Be2Si5N8 in P-42m by ML-HSE06 => predicted band gap 4.6 eV
BiAlCu₆O₁₆ in #4 by ML-r2SCAN => predicted band gap 0.2 eV
Ta₂Nb₆W in #139 by ML-r2SCAN => formation energy 0.0 eV/atom
SrAl₄Ag in #65, (010) facet by ML-r2SCAN => adsorption energy of F by r2SCAN -2.4 eV
YCdB₅O₁₀ in #14, calculated at 300 K by ML-r2SCAN => isotopically pure lattice thermal conductivity 4 W/(m K)
Rh(001) on NbC(001) (rock salt structure) by ML-r2SCAN+rVV10 (remark: this method failed a lab check) => work of separation 3.9 J/m²
Sc₁₆SiGe in #2 by ML-r2SCAN => shear modulus 36 GPa
Sr₁₁H₉BrN₂O₄ in #2 by ML-r2SCAN+rVV10 => hole mass 14 m_e
GeTeO₃ in #11 by ML-r2SCAN and r2SCAN+rVV10 => static dielectric constant 12
amorphous 85.7SiO2-5.8La2O3-8.5SrO (mol%) by ML-r2SCAN+rVV10 (remark: a learned potential made the glass) => formation energy -3.1 eV/atom
ScCoBC in #129 by ML-r2SCAN, quasi-harmonic to first order => mean linear thermal expansion at 300 K by r2SCAN 7 10⁻⁶/K
Ti₅Ru₄Ga in #123 by ML-r2SCAN => predicted band gap 0.0 eV
a-Al₀.₇Si₀.₃O₁.₆₅ deposited on 1L-MoSe₂ by ML-r2SCAN with hybrid band edges (remark: a learned potential made the glass; this method failed a lab check) => electron barrier 1.9 eV
Si₂₂As₁₄Se₆₄ glass (at.%) by ML-r2SCAN+rVV10 (remark: a learned potential made the glass) => density 3.6 g/cm³
Li₃NbO₄(100)/BaO(100) by ML-r2SCAN+rVV10 (remark: this method failed a lab check) => work of separation 0.9 J/m²
Ti16Cu11C16Te8 in P-3m1 by ML-r2SCAN => predicted band gap 0.0 eV